Machine-learning estimates, not calculations

fcc Au (100) on top of cubic antiperovskite Ca3PN (100) was studied in ML-estimated r2SCAN+rVV10 (remark: this method failed a lab check: work of separation), where its W_sep equals 1.8 J/m2.
Within ML-estimated r2SCAN+rVV10, P-3m1 Ta2C(01-11) on I4/mmm WSi2(101) is found to have a W_sep of 3.7 J/m2.
Within ML-estimated r2SCAN+rVV10, orthorhombic Ca3VN3 (100) on top of tetragonal HfO2 (001) is found to have a W_sep of 1.5 J/m2.
cubic NaCl (110) on top of orthorhombic CaTiO3 (001) was studied in ML-estimated r2SCAN+rVV10, where its W_sep equals 0.9 J/m2.
Within ML-estimated r2SCAN+rVV10, hexagonal Ta2GaC (0001) on top of hexagonal NiAs (10-11) is found to have a W_sep of 4.1 J/m2.
Within ML-estimated r2SCAN+rVV10, C15 ScNi2 (100) on top of tetragonal Nb4O5 (100) is found to have a W_sep of 4.2 J/m2.
Within ML-estimated r2SCAN+rVV10, Pm-3m NdHg(111) on P4/nmm BiOCl(001) (remark: this method failed a lab check: work of separation) is found to have a W_sep of 1.1 J/m2.
Within ML-estimated r2SCAN+rVV10, rhombohedral RbNdSe2 (0001) on top of monoclinic BiO2 (111) is found to have a W_sep of 0.6 J/m2.
Within ML-estimated r2SCAN+rVV10, TaN (10-10) (P-6m2) on top of hexagonal Zr (10-10) is found to have a W_sep of 3.6 J/m2.
Within ML-estimated r2SCAN+rVV10, TaN (11-20) (P-6m2) on top of rhombohedral AlF3 (10-11) (remark: this method failed a lab check: work of separation) is found to have a W_sep of 1.6 J/m2.
cubic TbHg (110) on top of pyrochlore La2Zr2O7 (110) was studied in ML-estimated r2SCAN+rVV10 (remark: this method failed a lab check: work of separation), where its W_sep equals 1.2 J/m2.
D0a TaNi3 (001) on top of CsCl-type TbZn (110) was studied in ML-estimated r2SCAN+rVV10, where its W_sep equals 3.4 J/m2.
the interface between CoAl (110) and Nb2O5 (100) (B-type pentoxide structure) was studied in ML-estimated r2SCAN+rVV10 (remark: this method failed a lab check: a work of adhesion's change between two substrates), where its W_sep equals 1.2 J/m2.
Within ML-estimated r2SCAN+rVV10, Fd-3m LaRh2(100) on Fd-3m MgSc2S4(100) (remark: this method failed a lab check: work of separation) is found to have a W_sep of 2 J/m2.
Ruddlesden-Popper Ba2ZrS4 (110) on top of hexagonal GaN (10-10) was studied in ML-estimated r2SCAN+rVV10, where its W_sep equals 0.9 J/m2.
Pnma SrNbO3(100) on P-43m Cu3NbSe4(110) was studied in ML-estimated r2SCAN+rVV10 (remark: this method failed a lab check: work of separation), where its W_sep equals 1.2 J/m2.
Within ML-estimated r2SCAN+rVV10, hexagonal Ru2B3 (10-11) on top of cubic ErNiSb (110) (remark: this method failed a lab check: work of separation) is found to have a W_sep of 3 J/m2.
Within ML-estimated r2SCAN+rVV10, cubic TiC (100) on top of orthorhombic Cu2GeTe3 (010) is found to have a W_sep of 1 J/m2.
Pm-3m SrMg(100) on P42/mnm ZnF2(100) was studied in ML-estimated r2SCAN+rVV10 (remark: this method failed a lab check: work of separation), where its W_sep equals 2.3 J/m2.
Fd-3m LaRu2(111) on P63/mmc Pm(0001) was studied in ML-estimated r2SCAN+rVV10, where its W_sep equals 2.4 J/m2.
Within ML-estimated r2SCAN+rVV10, cubic TiN (100) on top of half-Heusler YNiSb (100) (remark: this method failed a lab check: work of separation) is found to have a W_sep of 1.5 J/m2.
Within ML-estimated r2SCAN+rVV10, cubic TiC (100) on top of TaN (10-10) (P-62m) is found to have a W_sep of 2.8 J/m2.
P6322 Ni3N(0001) on Fm-3m CeO2(111) was studied in ML-estimated r2SCAN+rVV10 (remark: this method failed a lab check: work of separation), where its W_sep equals 1.9 J/m2.
the interface between CoAl (110) and MoC (10−10) (tungsten carbide structure) was studied in ML-estimated r2SCAN+rVV10 (remark: this method has passed no lab check, and failed one on pairs that react), where its W_sep equals 4.4 J/m2.
Within ML-estimated r2SCAN+rVV10, cubic HoTe (100) on top of tetragonal WSi2 (101) is found to have a W_sep of 1.8 J/m2.
4H-CdBr2 (0001) on top of tetragonal KInTe2 (110) was studied in ML-estimated r2SCAN+rVV10, where its W_sep equals 0.2 J/m2.
Within ML-estimated r2SCAN+rVV10, bcc Na (110) on top of orthorhombic CsS (011) (remark: this method failed a lab check: work of separation) is found to have a W_sep of 0.2 J/m2.
tetragonal YSi2 (001) on top of β′-TaRu (111) was studied in ML-estimated r2SCAN+rVV10, where its W_sep equals 4.5 J/m2.
Within ML-estimated r2SCAN+rVV10, tetragonal NbTe4 (100) on top of fcc Rh (110) is found to have a W_sep of 2.4 J/m2.
orthorhombic PtO2 (100) on top of trigonal SrMg2N2 (0001) was studied in ML-estimated r2SCAN+rVV10, where its W_sep equals 2.5 J/m2.
CsCl-type NdHg (110) on top of fcc Pd (111) was studied in ML-estimated r2SCAN+rVV10, where its W_sep equals 3.4 J/m2.
hexagonal Pd2Si (0001) on top of cubic V3Si (111) was studied in ML-estimated r2SCAN+rVV10, where its W_sep equals 4.7 J/m2.